Surrogate-model predictions

With ML-HSE06, we obtain for a nearest-neighbor Mn<sub>i</sub>–Li<sub>i</sub> pair in zinc-blende boron nitride a binding energy E<sub>b</sub> (> 0 is attractive) for neutral defects of 2.33 eV.
With ML-predicted HSE06, we obtain for a nearest-neighbor Zr<sub>C</sub>–K<sub>C</sub> pair in cubic diamond (carbon) a binding energy E<sub>b</sub> (> 0 is attractive) for (K<sub>C</sub>–Zr<sub>C</sub>)<sup>+1</sup> formed from K<sub>C</sub><sup>+1</sup> + Zr<sub>C</sub><sup>0</sup> of 4.71 eV.
With ML-predicted r2SCAN, we obtain for N migration by the interstitial mechanism in ZnS (F-43m) (zinc-blende, charge -3) a migration barrier of 1.65 eV.
Calculations on a nearest-neighbor W<sub>Hf</sub>–C<sub>O</sub> pair in polar orthorhombic hafnium oxide (Pca2<sub>1</sub>) with ML-predicted HSE06 yield a binding energy E<sub>b</sub> (> 0 is attractive) for (C<sub>O</sub>–W<sub>Hf</sub>)<sup>-6</sup> formed from C<sub>O</sub><sup>-2</sup> + W<sub>Hf</sub><sup>-4</sup> of -0.6 eV.
Calculations on a nearest-neighbor Si<sub>N</sub>–Li<sub>Si</sub> pair in beta-silicon nitride (P6<sub>3</sub>/m) with surrogate HSE06 (remark: shallow levels aren't counted) yield a (−2/−1) thermodynamic transition level below the conduction band edge of 2.2 eV.
Calculations on a nearest-neighbor Co<sub>i</sub>–Bi<sub>Ge</sub> pair in α-germanium with estimated HSE06 yield a binding energy E<sub>b</sub> (> 0 is attractive) for (Bi<sub>Ge</sub>–Co<sub>i</sub>)<sup>+2</sup> formed from Bi<sub>Ge</sub><sup>+1</sup> + Co<sub>i</sub><sup>+1</sup> of -0.34 eV.
Calculations on diffusion of interstitial Sb in scandium oxide (Ia-3) (bixbyite, +3 charge state) with estimated r2SCAN yield a migration barrier of 1.87 eV.
Calculations on Sn on Al's site next to a vacancy of Al in wurtzite AlN (P63mc) with surrogate HSE06 (remark: shallow levels aren't counted) yield a (0/+1) thermodynamic transition level above the valence band edge of 1.35 eV.
Calculations on a nearest-neighbor Cr<sub>i</sub>–Se<sub>P</sub> pair in cubic indium phosphide (F-43m) with ML-HSE06 yield a binding energy E<sub>b</sub> (> 0 is attractive) for Fermi energy at mid-gap of -0.29 eV.
With surrogate HSE06, we obtain for a nearest-neighbor C<sub>i</sub>–Ca<sub>Ga</sub> pair in α-gallium nitride (remark: shallow levels aren't counted) a (−1/0) thermodynamic transition level above the valence band edge of 2.37 eV.
With estimated HSE06, we obtain for a nearest-neighbor Li<sub>i</sub>–N<sub>O</sub> pair in A-type lanthanum oxide a binding energy E<sub>b</sub> (> 0 is attractive) for neutral defects of 3.05 eV.
Calculations on Si-vacancy-assisted migration of Si-site F in silicon carbide (F-43m) (3C, neutral) with ML-estimated r2SCAN yield a migration barrier of 5.6 eV.
With ML-estimated HSE06, we obtain for interstitial Li next to interstitial Mn in alpha-Al2O3 (R-3c) (remark: shallow levels aren't counted) a (0/+1) thermodynamic transition level above the valence band edge of 6.45 eV.
With surrogate HSE06, we obtain for a nearest-neighbor F<sub>i</sub>–Ga<sub>Sb</sub> pair in zinc-blende gallium antimonide (F-43m) (remark: shallow levels aren't counted) a (0/+1) thermodynamic transition level below the conduction band edge of 0.74 eV.
With ML-estimated HSE06, we obtain for Fe on In's site next to interstitial H in InGaZnO4 (P2/m) (an ordered alloy) (remark: shallow levels aren't counted) a (0/+1) thermodynamic transition level above the valence band edge of 1.91 eV.
With ML-predicted HSE06, we obtain for a nearest-neighbor V<sub>As</sub>–Cu<sub>Ga</sub> pair in CuAu-type InGaAs<sub>2</sub> (an ordered alloy) (remark: shallow levels aren't counted) a (−1/+1) thermodynamic transition level above the valence band edge of 0.14 eV.
Calculations on N migration by the vacancy mechanism in AlAs (F-43m) (zinc-blende, on As's site, paired with a vacancy of As, charge -1) with surrogate HSE06 yield a migration barrier of 2.8 eV.
Calculations on a nearest-neighbor O<sub>i</sub>–Be<sub>Ga</sub> pair in β-gallium oxide (C2/m) with estimated HSE06 yield a binding energy E<sub>b</sub> (> 0 is attractive) for neutral defects of 1.58 eV.
With surrogate HSE06, we obtain for a nearest-neighbor Ti<sub>Hf</sub>–Na<sub>Zr</sub> pair in HZO (Pc) (an ordered alloy) (remark: shallow levels aren't counted) a (−1/0) thermodynamic transition level above the valence band edge of 0.92 eV.
With estimated HSE06, we obtain for a nearest-neighbor Si<sub>La</sub>–Mg<sub>Al</sub> pair in rhombohedral perovskite lanthanum aluminate a binding energy E<sub>b</sub> (> 0 is attractive) for neutral defects of 5 eV.
Calculations on a vacancy of Ga next to interstitial F in zinc-blende GaAs (F-43m) with ML-HSE06 yield a binding energy E<sub>b</sub> (> 0 is attractive) for neutral defects of 1.59 eV.
With ML-predicted HSE06, we obtain for diffusion of interstitial Sr in hafnium silicate (I4<sub>1</sub>/amd) (zircon-type, +2 charge state) a migration barrier of 0.63 eV.
Calculations on Ca-vacancy-assisted migration of Ca-site Ba in calcium fluoride (Fm-3m) (fluorite-type, -2 charge state) with ML-predicted HSE06 yield a migration barrier of 2.66 eV.
Calculations on O-vacancy-assisted migration of O-site F in strontium titanate (I4/mcm) (tetragonal, +1 charge state) with ML-predicted HSE06 yield a migration barrier of 2 eV.